These calculated values have been blurred a little, so none is exact

We ran approximate HSE06 on the complex formed by sulfur on the oxygen site and copper on the zinc site in B4 ZnO (remark: Cu_Zn–S_O can rearrange into a lower defect) and found that its pairing energy (Fermi level in the middle of the gap, positive if bound) is 0.3 eV.
When vacancy-mediated germanium diffusion on the lanthanum sublattice in La2O3 (space group #164) (hexagonal, q=-2) is calculated with approximate r2SCAN (remark: The lowest form's or the saddle's largest moves, in the smaller cell and then in HSE06, add up to over 0.8 Å, so HSE06's value is less sure), the E_mig within the (0 0 1) plane is 2.18 eV.
When the complex formed by zinc on the indium site and molybdenum on the indium site in cubic In2O3 is calculated with approximate HSE06, the pairing energy (Mo_In[3+] + Zn_In[-] -> (Mo_In–Zn_In)[2+], positive if bound) is 1.21 eV.
When the complex formed by antisite phosphorus on the indium sublattice and cadmium on the indium site in zinc blende InP is calculated with approximate HSE06, the pairing energy (neutral pair from neutral constituents, positive if bound) is 1.57 eV.